Output of a DFT surrogate for materials that may not exist (not calculations)

Within ML-r2SCAN+rVV10, CBeTe₂ in I-42m, #121 (at 300 K) is found to have a 50% thermal conductivity accumulation frequency of 66.0 cm⁻¹.